Estimates, from a fitted model

# ML-estimated polycrystalline bulk modulus [GPa]; ML-estimated modulus of rigidity [GPa]; ML-estimated Young's modulus [GPa]; ML-estimated energy of formation [eV per atom]; ML-estimated thermal conductivity [W/mK]
CuP2O4 | 31.3 17.2 44.5 -1.84 3.04
InRb3P2 | 20.1 9.3 24.0 -0.50 1.09
HoOCo | 143 66 173 -1.98 6.5
Mg6Mo2C5 | 119 70 173 -0.05 7.5
CoYbS3 | 78 40.3 103 -1.28 2.72
La3NaGeS7 | 59 29.0 75 -1.89 1.02
W12Co15I10O34 | 53 30.4 76 -1.45 4.06
MoNbCo | 244 87 249 -0.12 14.4
Pt3C | 238 59 155 0.12 15.3
K3YbF6 | 38.0 19.5 51 -3.55 2.11
HfLiGe2 | 96 60 147 -0.55 24.0
ReSrSiO5 | 112 58 145 -2.64 3.34
Tm2H10C2P2O7 | 34.9 18.7 47.8 -1.56 1.35
AuYO3 | 141 60 159 -2.13 4.99
Ti0.07Zr0.93 | 92 36.0 96 -0.06 16.0
FeNi0.25Pd0.75 | 171 67 181 -0.11 79
GeS0.47Se0.53 | 38.7 20.9 49.6 -0.33 1.51
Zr4Si3 | 136 91 224 -0.99 17.8
CoOSc3 | 117 53 138 -1.48 3.08
Ag2Ti5Gd6O21 | 170 75 192 -3.27 1.82
Tm0.84Lu0.16Sb2 | 64 32.8 84 -0.78 9.8
SrNa2C2O6 | 49.6 23.6 59 -2.20 1.43
Sm2CrO6 | 120 43.7 115 -2.98 2.75
WLuRbSe2S2 | 28.8 16.8 42.7 -1.34 1.29